Machine-learning estimates, not calculations

* LaRh(010)/MgAu(100) interface: surrogate r2SCAN+rVV10 work of separation 2.1 J/m²
* InN(0001)A/Ge₂Sb₂Te₅(0001) interface: surrogate r2SCAN+rVV10 work of separation 1 J/m²
* NiBr₂(0001)/CdZnTe₂(001) [zincblende (100)] interface: surrogate r2SCAN+rVV10 work of separation 0.2 J/m²
* Ag(110)/K₃As(0001) interface: surrogate r2SCAN+rVV10 (remark: this method failed a lab check: work of separation) work of separation 0.8 J/m²
* Nb(110) on ZrO2(110) (polar orthorhombic hafnia structure): surrogate r2SCAN+rVV10 (remark: this method failed a lab check: a work of adhesion's change between two substrates) work of separation 2.1 J/m²
* SrS(100)/NaO(10-10) interface: surrogate r2SCAN+rVV10 work of separation 0.9 J/m²
* bcc W(110)/SrZnF₄(112) interface: surrogate r2SCAN+rVV10 (remark: this method failed a lab check: work of separation) work of separation 1.1 J/m²
* Pt₃Si(110)/NdPt₂(111) interface: surrogate r2SCAN+rVV10 work of separation 4 J/m²
* Fm-3m Ni(111) on P63mc CdS(0001)A: surrogate r2SCAN+rVV10 (remark: this method failed a lab check: work of separation) work of separation 1.9 J/m²
* Cmcm ZrSi2(001) on Pnma MoGe2(001): surrogate r2SCAN+rVV10 work of separation 3 J/m²
* Ta₂B(001)/PrH₂(111) interface: surrogate r2SCAN+rVV10 work of separation 2.5 J/m²
* tetragonal BaTiO₃(100)/BaHfN₂(001) interface: surrogate r2SCAN+rVV10 work of separation 3.1 J/m²
* TiRe(100)/Nb₄N₅(100) interface: surrogate r2SCAN+rVV10 work of separation 4.1 J/m²
* RbH(110)/BaSnO₃(100) interface: surrogate r2SCAN+rVV10 work of separation 1.8 J/m²
* I-4 BAsO4(100) on R-3m CaCN2(01-12): surrogate r2SCAN+rVV10 work of separation 0.5 J/m²
* Cd(0001)/WSi₂(001): surrogate r2SCAN+rVV10 (remark: this method has passed no lab check, and failed one on pairs that react) work of separation 1.6 J/m²